Q: What does ML-r2SCAN+rVV10 give for C7H3Cl2NO (No. 2)?
A: The hole eff. mass is 5.4 m₀.

Task: estimate the ML-DFT-r2SCAN result for K6ScF12 (No. 148).
Answer: hole eff. mass 21.0 m₀

Task: estimate the ML-DFT-r2SCAN result for YbBi2O4I (No. 123).
Answer: hole eff. mass 1.04 m₀

Task: estimate the ML-r2SCAN+U result for MnFeF6 (P1).
Answer: hole eff. mass 3.20 m₀

Q: What does ML-r2SCAN+rVV10 give for EuHF2 (No. 12)?
A: The hole eff. mass is 17.8 m₀.

Q: What does ML-r2SCAN+rVV10 give for Sr8P5F (P1)?
A: The hole eff. mass is 1.07 m₀.

Q: What does ML-r2SCAN+rVV10 give for LiPb2InBr6 (No. 1)?
A: The hole eff. mass is 1.09 m₀.

Q: What does ML-r2SCAN+rVV10 give for C24H26N2O2Si2 (No. 2)?
A: The hole eff. mass is 8.4 m₀.

Task: estimate the ML-DFT-r2SCAN result for K16Ba4Ge3Pt9O36 (No. 5).
Answer: hole eff. mass 13.7 m₀

Q: What does ML-DFT-r2SCAN give for SrTaO2N (No. 108)?
A: The hole eff. mass is 0.74 m₀.

Q: What does ML-DFT-r2SCAN give for RbVO2(SO4) (No. 19)?
A: The hole eff. mass is 16.5 m₀.

Task: estimate the ML-DFT-r2SCAN result for Ag2SrHfO4 (No. 152).
Answer: hole eff. mass 4.5 m₀

Task: estimate the ML-r2SCAN+U result for MgNiF4 (I-42m).
Answer: hole eff. mass 10.9 m₀

Task: estimate the ML-DFT-r2SCAN result for SrCa2Ga2WN6 (No. 142).
Answer: hole eff. mass 1.67 m₀

Task: estimate the ML-DFT-r2SCAN result for AlBi4SbTe3Se6 (No. 1).
Answer: hole eff. mass 0.67 m₀

Task: estimate the ML-r2SCAN+rVV10 result for ordered Mo0.5W1.5SeSO2 (No. 36).
Answer: hole eff. mass 0.90 m₀

Task: estimate the ML-DFT-r2SCAN result for Ag2Bi2SnS6 (No. 12).
Answer: hole eff. mass 0.50 m₀

Q: What does ML-r2SCAN+rVV10 give for K4Ra4S3O3 (No. 180)?
A: The hole eff. mass is 2.83 m₀.

Q: What does ML-DFT-r2SCAN give for Y6AlTlReO14 (No. 1)?
A: The hole eff. mass is 11.2 m₀.

Q: What does ML-DFT-r2SCAN give for YNb3Cu6Te4O8 (No. 17)?
A: The hole eff. mass is 0.74 m₀.

Q: What does ML-DFT-r2SCAN give for CdSeO4·H2O (P21/c)?
A: The hole eff. mass is 4.2 m₀.

Task: estimate the ML-r2SCAN+rVV10 result for Ba2SrBeO4 (P-3c1).
Answer: hole eff. mass 2.18 m₀

Task: estimate the ML-DFT-r2SCAN result for VMgF5 (No. 15).
Answer: hole eff. mass 26.1 m₀

Task: estimate the ML-r2SCAN+rVV10 result for ordered FrCs1.5K2.5Tl2Ga3F20 (No. 148).
Answer: hole eff. mass 33 m₀

Q: What does ML-r2SCAN+rVV10 give for FeSeF (P3m1)?
A: The hole eff. mass is 1.21 m₀.

Q: What does ML-r2SCAN+rVV10 give for BaSn4Te5 (No. 160)?
A: The hole eff. mass is 0.209 m₀.

Task: estimate the ML-r2SCAN+U result for MnSiO3 (No. 15).
Answer: hole eff. mass 10.7 m₀

Q: What does ML-DFT-r2SCAN give for LiRuF6 (No. 98)?
A: The hole eff. mass is 15.7 m₀.

Task: estimate the ML-DFT-r2SCAN result for Mg2PdF8 (No. 12).
Answer: hole eff. mass 6.5 m₀

Q: What does ML-r2SCAN+rVV10 give for KTiTe2 (No. 15)?
A: The hole eff. mass is 7.0 m₀.

Task: estimate the ML-r2SCAN+rVV10 result for Rb2Sc2PaTe6 (No. 12).
Answer: hole eff. mass 28.7 m₀

Q: What does ML-DFT-r2SCAN give for Lu3Cu3Sb4 (No. 220)?
A: The hole eff. mass is 0.89 m₀.